Within an ML model of the study of adsorption in HSE06 (starting from r²SCAN's structures), the (001) surface of Cd2SeO5 [C2/c] is found to have an adsorption energy E_ads of OH calculated with the HSE06 hybrid functional of 2.10 eV.
Within ML-r2SCAN, Pt10Cu2Be3Sc11 [P6/mmm] is found to have a bulk modulus of 134 GPa.
Within ML-r²SCAN with HSE06's shift, amorphous arsenic-selenium-sulfur (35 at.% As, 16 at.% Se and 49 at.% S) (remark: a learned potential made the glass; this method failed a lab check) is found to have a predicted Tauc band gap of 1.93 eV.
Within ML-r2SCAN, Au2CrTi5 [P-4m2] is found to have a predicted bandgap energy of 0.00 eV.
Within ML-r2SCAN, Co4FeLu [F-43m] is found to have a bulk modulus of 157 GPa.
Within ML-DD-RSH-CAM, H vacancy in Cs3KCd2H8 [Pmm2] (remark: further charges may be stable) is found to have a (0/+1) donor level above the valence band of 3.78 eV.
Within ML-r²SCAN+rVV10, V2MgSi21O48 [C2] is found to have an E_f of -2.98 eV per atom.
Ba5Sb3F [P2/c] was studied in ML-HSE06, where its predicted bandgap energy equals 1.28 eV.
the Ga3Rb6Cs6B3Se13S5 (21-2) surface [P-1] was studied in ML-r2SCAN, where its surface energy σ equals 0.18 J m-2.
Within ML-r2SCAN, Rh6GdAl5 [Cmmm] is found to have a predicted bandgap energy of 0.00 eV.
Pm-3m YPt3(100) on R-3m KPrTe2(10-14) was studied in ML-r²SCAN+rVV10 with HSE06 band edges (remark: this method failed a lab check; 4f levels left out), where its φBn equals 0.68 eV.
Within ML-r2SCAN, a neutral S monovacancy (V_S) in AgAlS2 (silver aluminum sulfide) [I-42d] (S-rich growth conditions) is found to have a formation energy of 3.18 eV.
Sr vacancy diffusion in Sn7Sr2O16 [R-3] (ion charge: 2, path: the easiest) was studied in ML-r²SCAN on a learned potential's paths, where its migration energy barrier equals 2.03 eV.
amorphous Zr69La31 oxide was studied in ML-r²SCAN+rVV10 (remark: a learned potential made the glass), where its modulus of elasticity equals 116 GPa.
amorphous Zr0.7Be0.3O1.7 on top of InGaAs2 was studied in ML-r²SCAN with hybrid band edges (remark: a learned potential made the glass; this method failed a lab check), where its conduction band offset (Zr0.7Be0.3O1.7 minus InGaAs2) equals 2.57 eV.
LaYO3 [R-3] was studied in ML-r2SCAN, where its high-frequency dielectric constant ε∞ equals 4.01.
Within ML-r2SCAN, crystalline AgCu in contact with amorphous HfSiO4 (remark: a learned potential made the glass; this method failed a lab check) is found to have an effective work function of 4.37 eV.
the SrHfO3/BaSnO3 heterojunction grown on BaSn0.5Ge0.5O3(001) was studied in an ML model of a dielectric-dependent hybrid + spin-orbit coupling (remark: this method failed a lab check), where its band offset VBM(SrHfO3) − VBM(BaSnO3) equals 0.17 eV.
amorphous Sb26Ga16Si5Se53 was studied in an ML model of a learned potential, where its dens. equals 4.93 g/cm³.
Within ML-HSE06, the (110) surface plane of RbSH (rubidium hydrosulfide) [I4/m] (from the bulk band edges) is found to have an IP of 5.22 eV.
Within ML-r²SCAN+rVV10, KAs [P212121] (remark: without LO-TO splitting) is found to have an ω_max(Γ) of 216 cm-1.
Within ML-r2SCAN, a film of Ti3Pt5 on AlGaSb2(110) is found to have an areal energy density of the interface of 0.47 J m-2.
half-Heusler PbAuY was studied in ML-r2SCAN (remark: without LO-TO splitting), where its ω_max(Γ) equals 141 cm-1.
Nb3NiBi2PbKO13 [P1] was studied in ML-HSE06, where its predicted bandgap energy equals 3.31 eV.